Rough figures, taken from calculations and perturbed at random

Calculations on interstitially diffusing Be in charge state +2 in rutile GeO2 with approximate r2SCAN yield a hopping barrier for long-range diffusion (along [0 0 1]) of 0.28 eV. With approximate HSE06, we obtain for the Au_Si-Na_i pair in silicon a binding energy for Au_Si(0) + Na_i(+1) → Au_Si–Na_i(+1) of 0.2 eV. Calculations on a single Ti atom replacing Zr and the C-on-O substitution on neighbouring sites in monoclinic ZrO2 with approximate HSE06 yield a +4/+2 level relative to the VBM of 2.36 eV. Calculations on Y in place of one Al atom paired with a missing N atom in wurtzite AlN with approximate HSE06 yield an energy gain upon Y_Al(0) + v_N(+3) → Y_Al–v_N(+3) of 1.2 eV. With approximate HSE06, we obtain for a complex of substitutional Ca on the Ga sublattice and a V_Ga vacancy in wurtzite GaN (remark: Ca_Ga–v_Ga(+1) can rearrange into a lower defect; the host may rearrange around Ca_Ga–v_Ga(+1); the host may rearrange around Ca_Ga–v_Ga(0); Ca_Ga–v_Ga can rearrange into a lower defect) a location of ε(+1/0) above the valence band edge of 0.81 eV. Calculations on a nearest-neighbor pair of a H_i interstitial and oxygen on the fluorine site in fluorite CaF2 with approximate HSE06 (remark: the host may rearrange around O_F(+1)) yield an association energy for O_F(+1) + H_i(+1) → O_F–H_i(+2) of -0.35 eV. With approximate HSE06, we obtain for a complex of a vacancy on the Si site and an O interstitial in beta-Si3N4 (remark: the host may rearrange around v_Si–O_i(-6); v_Si–O_i(-6) may not be converged; v_Si–O_i can rearrange into a lower defect; v_Si(-4) may not be converged; v_Si can rearrange into a lower defect; the host may rearrange around O_i(-2)) a binding energy (attraction positive) for v_Si(-4) + O_i(-2) → v_Si–O_i(-6) of -1.9 eV. Calculations on a single O atom replacing N in the first coordination shell of C at a site normally held by N in bulk hexagonal BN with approximate HSE06 yield a binding energy (positive if they attract) (Fermi level at mid-gap) of 1.45 eV. With approximate r2SCAN, we obtain for As migration by the vacancy mechanism in GaP (F-43m) (zinc-blende, on P's site, paired with a vacancy of P, charge -1) a migration enthalpy (in all three dimensions) of 2.79 eV. Calculations on a complex of an interstitial H atom and one O atom in place of a host As atom at nearest-neighbour separation in zinc-blende AlAs (F-43m) with approximate HSE06 yield a neutral complex dissociation energy of 2.78 eV. Calculations on the Sr_Hf-H_i pair in monoclinic HfO2 (P21/c) with approximate HSE06 (remark: the host may rearrange around Sr_Hf–H_i(+2); a lower state of Sr_Hf–H_i(+2) may be missing; the host may rearrange around Sr_Hf(+1)) yield a fixed-charge binding energy (q = +2) of 0.29 eV. With approximate HSE06, we obtain for a complex of a single C atom replacing Si and one Cl atom in place of a host C atom at nearest-neighbour separation in 4H-SiC (P63mc) (remark: C_Si–Cl_C(-1) can rearrange into a lower defect; C_Si–Cl_C can rearrange into a lower defect) a binding energy (positive if they attract) (Fermi level at the conduction band's bottom) of 2.69 eV.